Surrogate-model predictions

P-3m1 Ni2In3(0001) on Im-3m Nb(110) was studied in ML-estimated r2SCAN+rVV10, where its work per unit area to separate the interface into two free surfaces equals 2.91 J/m². Co (100) [Fm-3m] on a Tc (0001) [P63/mmc] substrate was studied in ML-estimated r2SCAN+rVV10, where its work per unit area to separate the interface into two free surfaces equals 5.18 J/m². Within ML-estimated r2SCAN+rVV10, CdBr2 (0001) [P63mc] on a GaP (111)B [F-43m] substrate is found to have a work per unit area to separate the interface into two free surfaces of 0.27 J/m². Pm-3m LaZn(110) on P63/mmc Sm(0001) was studied in ML-estimated r2SCAN+rVV10, where its work per unit area to separate the interface into two free surfaces equals 1.93 J/m². TaAs2 (10-1) [C2/m] on a HfTe2 (0001) [P-3m1] substrate was studied in ML-estimated r2SCAN+rVV10, where its work per unit area to separate the interface into two free surfaces equals 0.31 J/m². Within ML-estimated r2SCAN+rVV10, MnIr (101) [P4/mmm] on an Y2C (0001) [R-3m] substrate is found to have a work per unit area to separate the interface into two free surfaces of 3.13 J/m². PtGe (011) [Pnma] on a Sb2Te3 (0001) [R-3m] substrate was studied in ML-estimated r2SCAN+rVV10 (remark: this method failed a lab check: work of separation), where its work per unit area to separate the interface into two free surfaces equals 0.45 J/m². Cmcm ScGe(111) on C2/c SrAl4O7(110) was studied in ML-estimated r2SCAN+rVV10 (remark: this method failed a lab check: work of separation), where its work per unit area to separate the interface into two free surfaces equals 1.63 J/m². InGaAs2 (112) [P-4m2] [zincblende (110)] on a BaBr2 (100) [Pnma] substrate was studied in ML-estimated r2SCAN+rVV10, where its work per unit area to separate the interface into two free surfaces equals 0.38 J/m². TaMoN (001) [P4/nmm] on a Sr4As2O (110) [I4/mmm] substrate was studied in ML-estimated r2SCAN+rVV10 (remark: this method failed a lab check: work of separation), where its work per unit area to separate the interface into two free surfaces equals 0.54 J/m². Fm-3m LaS(100) on I4/mmm Pa(101) was studied in ML-estimated r2SCAN+rVV10, where its work per unit area to separate the interface into two free surfaces equals 1.92 J/m². Within ML-estimated r2SCAN+rVV10, V2GaC (0001) [P63/mmc] on a TaRu (110) [P4/mmm] substrate is found to have a work per unit area to separate the interface into two free surfaces of 5.36 J/m².